Compound; Symmetry; Functional; Remark; ω_max(Γ) [1/cm]
Ga3CuAs2Te2; C2; ML-r2SCAN; without LO-TO splitting; 254
Mg7Zr15Sc9O8; P4/mmm; ML-r2SCAN; without LO-TO splitting; 480
ZnTl3Mg2B15O30; P21/c; ML-r²SCANh; without LO-TO splitting; 1484
KPdPS4; P42/mnm; ML-r²SCAN+rVV10; without LO-TO splitting; 611
SnZrSrRaO6; F-43m; ML-r2SCAN; without LO-TO splitting; 797
NaSc2V4Bi3O12; R3; ML-r²SCAN+U; without LO-TO splitting; 656
LiH3P2O7; C2/m; ML-r2SCAN; without LO-TO splitting; 3439
strontium lanthanum aluminum oxide (SrLaAlO4); P212121; ML-r2SCAN; without LO-TO splitting; 804